# Approximate values from a learned model (not calculations)

[ML-r2SCAN+rVV10] TaS2–ML GaSe interface: rigid work of separation = 0.26 J/m²
[ML-r2SCAN+rVV10] non-crystalline Ga0.41Mg0.24Zn0.2Sn0.15O1.355 (remark: a learned potential made the glass): density ρ = 5.14 g/cm^3
[ML-r²SCAN] Al5Ga2 in C2/m, no. 12: predicted Eg = 0.00 eV
[ML-HSE] ordered Si0.5SnGe0.5S3 in Amm2, no. 38: predicted Eg = 2.09 eV
[ML-r2SCAN+rVV10] triclinic HfZrO4 (001) [baddeleyite (001)]/rhombohedral Ba3As2O8 (0001) interface (remark: this method failed a lab check): work of separation W_sep = 0.75 J/m²
[ML-r²SCAN] Ba2AuIn5 in Cmcm: shear modulus μ = 20.5 GPa
[ML-r²SCAN] CdCu3O4 in Cmmm, (131) surface, from the bulk band edges: valence band maximum below the vacuum level = 5.03 eV
[ML-r²SCAN] Au5Ba10O17 in P-1, no. 2: ΔHf = -1.99 eV/atom
[ML-HSE] NbMo3S6 in R-3, no. 148: predicted Eg = 0.00 eV
[ML-r2SCAN+D3] non-crystalline S87Sb8Si5 (remark: a learned potential made the glass): formation energy E_f = -0.06 eV/atom
[ML-r²SCAN] Cu4ZrMg in F-43m, no. 216: predicted Eg = 0.00 eV
[ML-r2SCAN+rVV10 with HSE06 band edges] cubic CaF2 (110) on an orthorhombic Ag2O3 (110) substrate: VBO (CaF2 relative to Ag2O3) = -1.83 eV